Throughout this document, values are a machine-learned model's estimates of what the named functional would produce, not calculations or measurements. Some random noise has been added.

In the ML-DFT-r2SCAN description of the Ag(001)/SnO2(101) (rutile type) interface with a sheet density of 3.1e14 oxygen atoms per cm² (remark: not checked against measurements), the relaxed work of separation (cost per unit area of detaching the film, with the impurity on the more favourable face) is 1.15 J/m^2.
Checked the ML-DFT-r2SCAN best-site segregation energy for an extra cobalt atom between lattice sites at the plane of contact between V3Si (A15) and Si(110) (remark: an idealized interface) and got -2.1 eV.
For a system consisting of Pt(111)/LaInO3(001) (orthorhombic perovskite type) with 11.3 atoms/nm² of chromium between film and substrate (remark: not checked against measurements), the ML-DFT-r2SCAN film-substrate work of separation (including relaxation, with the impurity remaining on the surface where it is more stable) is 2.44 J/m^2.
ML-DFT-r2SCAN | titanium at an interstitial site in the interfacial region of HfSi (FeB type)/SiGe(001) (remark: an idealized interface) | interfacial segregation energy | -2.27 eV
When the complex formed by a selenium dopant on a silicon site and a zirconium interstitial (Se_Si–Zrᵢ) in zinc blende Si₀.₅Ge₀.₅ (ordered arrangement of the alloy atoms) is treated with ML-DFT-HSE06, the pair binding energy (neutral pair from neutral constituents, positive = bound) is about 1.5 eV.
For a system consisting of the vacancy-dopant cluster AlSb3V in Ge, the ML-DFT-HSE06 cluster binding energy (isolated neutral vacancy and dopants minus the neutral cluster) is 4.7 eV.
With the ML-DFT-r2SCAN functional, the energy of segregation (dopant at the optimal interface site minus dopant in the semiconductor) for the selenium-on-Si substitution at the interface between ScGe and Si(110) (remark: an idealized interface) works out to -3.2 eV.
For the relaxed work of separation for the Li(110)/AlN(11-20) (wurtzite type) interface after the addition of 3.7e14 zirconium atoms per square centimetre (remark: not checked against measurements), the ML-DFT-r2SCAN value is 1.8 J/m^2.
Based on ML-DFT-HSE06, the binding energy of the complex (neutral defects, positive means attraction) for the vacancy–Ru complex (V_Ge–Ruᵢ) in zincblende SiGe (F4̄3m, ordered alloy structure) is estimated at 3.3 eV.
For an extra sulfur atom between lattice sites at the interface that Si(110) forms with W (remark: an idealized interface), the segregation energy (dopant energy at the best interface site minus that inside the semiconductor) expected from ML-DFT-r2SCAN is -2.1 eV.
Estimated work of separation (relaxed, with the impurity staying on whichever surface gives the lower energy) for Cu(111) in contact with LiNbO3(11-20) (lithium niobate type) across an interface containing chlorine at an areal density of 2.4 nm^-2 (remark: this method failed a lab check: a work of adhesion's change between two substrates) (ML-r²SCAN+rVV10): 0.6 J/m^2.
The ML-DFT-r2SCAN interfacial segregation energy (energy at the preferred interface site, taking the semiconductor interior as zero) for fluorine at an interstitial site at an interface site in the VIr/Si(001) stack (remark: an idealized interface) is -0.86 eV.
Question: For an interface between Zr5Si3 (Mn5Si3 type) and Si(111) containing an interstitial boron atom (remark: an idealized interface), what is the solute segregation energy (energy with the dopant at its preferred interface site less that with it in the semiconductor) in ML-DFT-r2SCAN? Answer: -5.4 eV.
ML-DFT-HSE06 pairing energy (neutral defects, positive = bound) for the Sc–Sb complex (Sc_i–Sb_Ti) in rutile titanium dioxide (P42/mnm, no. 136): about -0.4 eV.
We report the ML-DFT-HSE06 binding energy of the complex (positive if bound) for neutral defects for Fe(Ge)–Y(Ge) in quartz-type germania as 2.45 eV.
Based on ML-DFT-r2SCAN, the work of separation (relaxed separated slabs minus the joined interface, per unit area, with the impurity on its preferred side) for a layer of Rh(001) on a substrate of LaPO4(010) (monazite type) with 3.5e14 nitrogen atoms per square centimetre sandwiched between them (remark: not checked against measurements) is estimated at about 0.3 J/m^2.
ML-DFT-HSE06 | chlorine replacing nitrogen complexed with oxygen replacing nitrogen (Cl_N–O_N) in c-BN | pair binding energy for neutral defects (isolated defects minus complex) | about 2.1 eV
